KTa<sub>0.75</sub>Sb<sub>0.25</sub>O<sub>3</sub>/Ba<sub>0.5</sub>Sr<sub>0.5</sub>Zr<sub>0.75</sub>Sn<sub>0.25</sub>O<sub>3</sub> interface (substrate: CaHf<sub>0.5</sub>Sn<sub>0.5</sub>O<sub>3</sub>(001))
functional: an ML model of a dielectric-dependent hybrid + SOC
remark: this method failed a lab check
electron barrier from the first layer into the second: 2.0 eV